ML-RPBE predicts that the (100) surface of Y6SbP3Se2 [C2/m] has an adsorption energy of O by RPBE of -0.73 eV.
ML-BEEF-vdW, on RPBE's structures predicts that the (111) surface plane of Ca2AuZn4Ga3 [P-4m2, #115] has an adsorption energy of CH3 by BEEF-vdW of 0.72 eV.
an ML model of the study of adsorption in HSE06+D4 (starting from r2SCAN+rVV10's structures) gives the (001) surface of SrTiO3 [Pnma] an adsorption energy of CO by HSE06+D4 of -0.44 eV.
an ML model of the study of adsorption in HSE06+D4 (starting from r2SCAN+rVV10's structures) predicts that the (001) surface plane of TaNb9O [P4/mmm, #123] has an adsorption energy of O by HSE06+D4 of -1.70 eV.
ML-RPBE predicts that the (0001) surface plane of Ca8Zn21Si2Ag2 [R-3m, #166] has an adsorption energy of H by RPBE of -0.08 eV.
an ML model of the study of adsorption in HSE06 (starting from r2SCAN's structures) predicts that the (103) surface plane of Tl2NpO4 [I4/mmm, #139] has an adsorption energy of F by HSE06 of 0.30 eV.
ML-DFT-r2SCAN predicts that the (100) surface plane of HfSc7N8 [P-1, #2] has an adsorption energy of CO by r2SCAN of -1.02 eV.
ML-RPBE predicts that the (101) surface plane of MgPtSb2 [P4/nmm, #129] has an adsorption energy of C by RPBE of 3.78 eV.
ML-RPBE gives the (01-18) surface plane of ScHf2TiC2N2 [R3m, #160] an adsorption energy of H by RPBE of -0.19 eV.
an ML model of the study of adsorption in HSE06 (starting from r2SCAN's structures) predicts that the (131) surface plane of CaTe3 [C2/m, #12] has an adsorption energy of H by HSE06 of 0.51 eV.
ML-DFT-r2SCAN gives the (100) surface plane of MgNiSn3 [Cmmm, #65] an adsorption energy of NH3 by r2SCAN of -0.96 eV.
ML-DFT-r2SCAN gives the (112) surface of W2CuV5 [P4/mmm] an adsorption energy of H by r2SCAN of -1.09 eV.
ML-RPBE gives the (213) surface plane of Na4IrO4 [I4/m, #87] an adsorption energy of C by RPBE of 3.61 eV.
ML-RPBE predicts that the (211) surface plane of Ce3S4 [I-43d, #220] has an adsorption energy of H by RPBE of -0.52 eV.
ML-RPBE predicts that the (130) surface plane of Hf2Ti5GaCo2Sn2 [Imm2, #44] has an adsorption energy of OH by RPBE of -2.10 eV.
ML-DFT-r2SCAN predicts that the (101) surface plane of RaGe [P212121, #19] has an adsorption energy of OH by r2SCAN of -1.96 eV.